{"formula": "K8Na2In2OS7", "sg": "P1, No. 1", "xc": "ML-r²SCAN+rVV10", "average electron effective mass [m0]": 0.4}
{"formula": "Ni2O2·H2O", "sg": "P-1", "xc": "ML-r²SCAN+U", "average electron effective mass [m0]": 0.5}
{"formula": "Tl7V2Co7Te7O45", "sg": "P312", "xc": "ML-r²SCAN+U", "average electron effective mass [m0]": 0.6}
{"formula": "P5H6ZnNO3", "sg": "P21/c", "xc": "ML-r²SCAN+rVV10", "average electron effective mass [m0]": 2.0}
{"formula": "Li2Mg[Fe6O7(OH)6]2·2H2O", "sg": "P-1, No. 2", "xc": "ML-r²SCAN+rVV10", "average electron effective mass [m0]": 7}
{"formula": "BeS", "sg": "P4_2/mnm, No. 136", "xc": "ML-r2SCAN", "average electron effective mass [m0]": 0.4}
{"formula": "GdAl35N36", "sg": "P3m1, No. 156", "xc": "ML-r2SCAN", "average electron effective mass [m0]": 0.6}
{"formula": "BaCaMg4N4", "sg": "P-1, No. 2", "xc": "ML-r2SCAN", "average electron effective mass [m0]": 0.5}
{"formula": "KCaMgH3F2", "sg": "P-1, No. 2", "xc": "ML-r2SCAN", "average electron effective mass [m0]": 0.9}
{"formula": "Cs3LiPtPb2Br12", "sg": "P312, No. 149", "xc": "ML-r²SCAN+rVV10", "average electron effective mass [m0]": 1.6}
{"formula": "C15H11ClO", "sg": "P-1", "xc": "ML-r²SCAN+rVV10", "average electron effective mass [m0]": 6}
{"formula": "RbTlSe", "sg": "P3m1, No. 156", "xc": "ML-r²SCAN+rVV10", "average electron effective mass [m0]": 0.4}